Surrogate-model predictions

Within ML-predicted HSE06, the Zn-on-Al substitution and the Si_Al substitutional defect side by side in wurtzite AlN (remark: shallow levels aren't counted) is found to have a location of ε(+1/0) above the valence band edge of 0.41 eV.

Substitutional O on the Te sublattice diffusing with a Te vacancy carrying total charge +2 in CdTe (space group F-43m) (zinc-blende) was studied in estimated HSE06, where its migration barrier equals 1.26 eV.

The Zr_Zn-O_i complex in sphalerite (ZnS) was studied in ML-estimated HSE06 (remark: shallow levels aren't counted), where its ε(0/-2) above the valence band maximum equals 3.1 eV.

The B-on-Be substitution and In occupying one Be site side by side in wurtzite BeO (space group P63mc) was studied in ML-HSE06, where its fixed-charge binding energy for B_Be(+1) + In_Be(-1) → B_Be–In_Be(0) equals 1.81 eV.

Within ML-estimated HSE06, Ti substituting for Hf paired with a W_Hf substitution in monoclinic HfO2 (remark: shallow levels aren't counted) is found to have a transition level above valence band (-1/-2) of 5.08 eV.

Within ML-estimated HSE06, one As atom in place of a host Si atom next to one Mo atom in place of a host C atom in 4H-SiC (space group P63mc) (remark: shallow levels aren't counted) is found to have a transition level for +2/+1 relative to the VBM of 1.39 eV.

A nearest-neighbor pair of a Si_Ge substitution and silver on the germanium site in α-Ge was studied in estimated HSE06, where its energy lowering upon pairing, Ag_Ge(0) + Si_Ge(0) → Ag_Ge–Si_Ge(0) equals 0.03 eV.

Sc at a site normally held by Al next to the Cu interstitial in α-Al2O3 was studied in estimated HSE06, where its binding energy, neutral complex from neutral partners equals 1.16 eV.

Within surrogate HSE06, La on the Sr sublattice and one Ga atom in place of a host O atom side by side in tetragonal SrTiO3 (remark: shallow levels aren't counted) is found to have a +6/+4 level, VBM-referenced of 1.74 eV.

The Ge_La-Cl_i pair in hexagonal La2O3 (space group P-3m1) was studied in ML-estimated HSE06 (remark: shallow levels aren't counted), where its transition level above valence band (+2/0) equals 2.28 eV.

Within estimated HSE06, the nearest-neighbour configuration of one Al atom in place of a host Si atom and substitutional Sr on the Si site in HfSiO4 (space group I41/amd) is found to have a binding energy when E_F lies at the conduction band's bottom of -0.67 eV.

Within ML-predicted HSE06, a nearest-neighbor pair of nitrogen substituting for oxygen and manganese replacing a gallium atom in beta-Ga2O3 (space group C2/m) is found to have a neutral complex dissociation energy of 0.17 eV.

Within ML-HSE06, Sc on the Si sublattice as a nearest neighbour of a single Be atom replacing Si in beta-Si3N4 (space group P63/m) (remark: shallow levels aren't counted) is found to have an energy of the -2/-3 transition above the valence band top of 2.56 eV.

The nearest-neighbour pair of substitutional Al on the Si site and the Co interstitial in Si2N2O (space group Cmc21) was studied in ML-estimated HSE06, where its binding energy with the Fermi level at mid-gap equals 1.08 eV.

Within estimated HSE06, B on Ca's site next to interstitial Cr in CaF2 (space group Fm-3m) is found to have a neutral complex dissociation energy of 2.26 eV.

Within surrogate HSE06, the O monovacancy in the first coordination shell of the Ti_Ge substitutional defect in rutile GeO2 (space group P42/mnm) is found to have a binding energy (positive if they attract) (Fermi level at the valence band's top) of 0.03 eV.

Within ML-estimated HSE06, a nearest-neighbor pair of a Na_i interstitial and interstitial F in wurtzite GaN (remark: shallow levels aren't counted) is found to have a ε(+1/0) above the valence band maximum of 0.3 eV.

The C_Zr-V_O pair in monoclinic ZrO2 (space group P21/c) was studied in ML-HSE06, where its reaction energy gain for C_Zr(+1) + v_O(+2) → C_Zr–v_O(+3) equals 1.08 eV.

Within ML-estimated HSE06, an empty Cu lattice site in the first coordination shell of the Ni_i defect in Cu2O (space group Pn-3m) (remark: shallow levels aren't counted) is found to have a transition level above valence band (0/-1) of 1.84 eV.

Within ML-r2SCAN, Sc_Zn bound to a nearest-neighbour Zn vacancy [-1] in ZnTe (zinc-blende) is found to have a diffusion barrier of 1.35 eV.

The S-on-O substitution paired with substitutional Ti on the In site at nearest-neighbour distance in bixbyite In2O3 was studied in ML-predicted HSE06, where its binding energy of the +3 complex equals -0.32 eV.

An extra, interstitial Mn atom beside Sb substituting for Si in diamond cubic Si was studied in ML-HSE06 (remark: shallow levels aren't counted), where its position of the +1/0 level above the VBM equals 1.01 eV.

The first-neighbour pair formed by a single Fe atom replacing In and a single Ba atom replacing Ga in In0.5Ga0.5As, with In and Ga in alternate (001) planes (the real alloy is mostly random) was studied in estimated HSE06, where its binding energy with the Fermi level at the conduction band's bottom equals 0.01 eV.

Within ML-estimated HSE06, O on the As site paired with interstitial N in zinc-blende GaAs is found to have a binding energy when E_F lies at the conduction band's bottom of 0.99 eV.

Within estimated HSE06, a Mg atom occupying a W site next to substitutional Ta on the W sublattice in bulk 2H-WS2 is found to have a neutral-state association energy of 0.44 eV.

Within ML-predicted HSE06, Sc occupying one Si site next to interstitial K in α-quartz SiO2 is found to have a binding energy for Sc_Si(-1) + K_i(-1) → Sc_Si–K_i(-2) of -0.11 eV.

A Zr atom occupying an In site paired with an extra, interstitial O atom in InGaZnO4 (space group P2/m) (an ordered alloy) was studied in ML-HSE06, where its energy lowering upon pairing, Zr_In(+1) + O_i(-2) → Zr_In–O_i(-1) equals 1.18 eV.

A nearest-neighbor pair of interstitial H and Hf on the Zn site in wurtzite ZnO was studied in ML-predicted HSE06, where its stabilization energy of the pair in Hf_Zn(+2) + H_i(+1) → Hf_Zn–H_i(+3) equals -0.91 eV.

Ge occupying one Hf site with As occupying one O site as its nearest neighbour in Hf0.5Zr0.5O2 in hafnia's polar orthorhombic form, with Hf and Zr in alternate (001) planes was studied in ML-predicted HSE06 (remark: shallow levels aren't counted), where its E_C − ε(+1/-1) equals 2.98 eV.

Within ML-HSE06, the W_Zr-V_O pair in ZrSiO4 (space group I41/amd) is found to have a pair binding energy at total charge +1 of 1.11 eV.

Within ML-predicted HSE06, one Ti atom in place of a host Ga atom next to the Y_Ga substitutional defect in zinc-blende GaSb is found to have a complex binding energy with E_F at the valence band's top of 0.05 eV.

Within ML-predicted HSE06, O substituting for Se and the Be_i defect on neighbouring sites in 2H-WSe2 (remark: shallow levels aren't counted) is found to have a ε(+1/0) − E_V of 1.14 eV.